ML-r2SCAN+rVV10 predicts that amorphous Mn$_{91}$H$_{9}$ (density 1.827 g/cm³) (remark: a learned potential made the glass) has a formation energy of 0.23 eV/atom.
ML-r2SCAN+rVV10 gives amorphous Si$_{0.48}$Al$_{0.44}$Sc$_{0.08}$O$_{0.982}$N$_{0.506}$ (remark: a learned potential made the glass) a formation energy of -2.43 eV/atom.